glassy Si0.73La0.11B0.09Ti0.07O1.9 / ML-r2SCAN+rVV10 (remark: a learned potential made the glass) / Young's modulus (Y): 59 GPa
amorphous W68Si32 at 2.982 g/cm³ / ML-r2SCAN+rVV10 (remark: a learned potential made the glass) / Young's modulus (Y): 330 GPa
glassy Hf0.53Al0.34La0.13O1.765 / ML-r2SCAN+rVV10 (remark: a learned potential made the glass) / Young's modulus (Y): 136 GPa
melt-quenched amorphous Cu73Zr27 / ML-r²SCAN (remark: a learned potential made the glass; the modulus is about 15% above a fully relaxed glass's) / Young's modulus (Y): 91 GPa
melt-quenched amorphous Nb39Ta61 (1.972 g/cm3) / ML-r2SCAN+rVV10 (remark: a learned potential made the glass) / Young's modulus (Y): 115 GPa
amorphous Zr79Mg21 oxide / ML-r2SCAN+rVV10 (remark: a learned potential made the glass) / Young's modulus (Y): 138 GPa
amorphous W85Si15 / ML-r²SCAN (remark: a learned potential made the glass; the modulus is about 15% above a fully relaxed glass's) / Young's modulus (Y): 233 GPa
glassy As11Ge11Sb30Se48 / ML-r2SCAN+rVV10 (remark: a learned potential made the glass) / Young's modulus (Y): 21 GPa
amorphous Te32Hf27Fe26Si15 oxide / ML-r2SCAN+rVV10 (remark: a learned potential made the glass) / Young's modulus (Y): 73 GPa
melt-quenched amorphous Al19Co56Cu11Zr14 / ML-r²SCAN (remark: a learned potential made the glass; the modulus is about 15% above a fully relaxed glass's) / Young's modulus (Y): 130 GPa
glassy Zr0.56Si0.32B0.12O1.94 / ML-r2SCAN+rVV10 (remark: a learned potential made the glass) / Young's modulus (Y): 96 GPa
amorphous Ge11Sb89 / ML-r2SCAN+rVV10 (remark: a learned potential made the glass) / Young's modulus (Y): 33 GPa